Estimated by a model fitted to DFT

cubic RbCl(110) grown on trigonal Pr2O2Se(01-11) by ML-r²SCAN+rVV10 => ideal work of separation 0.36 J m⁻²